# Output of a DFT surrogate for known or invented materials (not simulated directly)

Calculations on InCu₄Si₇ (space group Cm, monoclinic) with ML-r2SCAN meta-GGA yield a v_F,rms of 7.01 ×10⁵ m/s.